These calculated values have been blurred a little, so none is exact.

Note on a β-AlGaO₃/β-Al₀.₂₅Ga₁.₇₅O₃ heterostructure, pseudomorphic on β-Ga₂O₃(−201) (remark: this method failed a lab check: barrier for holes): hole barrier from β-AlGaO₃ into β-Al₀.₂₅Ga₁.₇₅O₃ with approximate dielectric-dependent hybrid + spin-orbit coupling is -0.24 eV.
For In migration by the vacancy mechanism in YOF (R-3m, rhombohedral, on Y's site, paired with a vacancy of Y, charge -3), we find the approximate DFT-r2SCAN energy of the highest saddle point for an impurity jump to be 2.38 eV.
Q: What is the approximate DFT-r2SCAN change in the band-edge discontinuities (germanium minus Si₀.₂₅Ge₀.₇₅) for Pb substituting for Ge or Si at the interface of Ge grown on Si₀.₂₅Ge₀.₇₅(001) (areal density 1.59 × 10¹⁴ cm⁻²) (remark: the alloy is an ordered stand-in)? A: about 0.0 eV.
For Al on Si's site next to C on Si's site in α-quartz SiO2 (P3221), the approximate DFT-HSE06 association energy (energy released on pairing) for neutral pair from neutral constituents is 0.94 eV.
Modelling He hopping between interstitial positions in bixbyite Y₂O₃ (neutral charge state) with approximate DFT-HSE06, one finds that the energy barrier for three-dimensional migration is 0.89 eV.
Entry for a CdTe/Hg₀.₅₆₂₅Zn₀.₄₃₇₅Te heterostructure, pseudomorphic on CdTe(001): approximate HSE06 + spin-orbit coupling hole barrier from CdTe into Hg₀.₅₆₂₅Zn₀.₄₃₇₅Te = -0.45 eV.
Question: For a Σ27(115) grain boundary in Co with substitutional B at the tight site, what is the segregation energy per defect in approximate LDA (VASP)? Answer: -1.81 eV.
As for B hopping between interstitial positions in WC-type TaN, the upper limit of the migration energy for three-dimensional diffusion with approximate DFT-r2SCAN comes out at about 2.7 eV.
The approximate r2SCAN (VASP, relaxed, spin orbit: False) value of the E_seg (bulk → site) for the In-doped a-Mo₀.₃₃Si₀.₆₇/Si contact (sample 4, dopant on Si site 4 in plane 4, with 4 Si neighbors) is -0.2 eV.
